Machine-learning estimates, not calculations

baddeleyite-type HfO$_2$, hydrogen interstitial neighboring a substitutional iodine impurity at the oxygen site (H$_{\mathrm{i}}$–I$_{\mathrm{O}}$)
functional: ML-HSE
complex binding energy (positive if bound) for (I$_{\mathrm{O}}$–H$_{\mathrm{i}}$)$^{+4}$ formed from I$_{\mathrm{O}}^{+3}$ + H$_{\mathrm{i}}^{+1}$: -0.23 eV

monoclinic ZrO$_2$ (P2$_1$/c, No. 14), substitutional indium impurity at the zirconium site neighboring a substitutional germanium impurity at the zirconium site (InZr–GeZr)
functional: surrogate HSE
remark: shallow levels aren't counted
(+1/0) donor level below the conduction band: 4.68 eV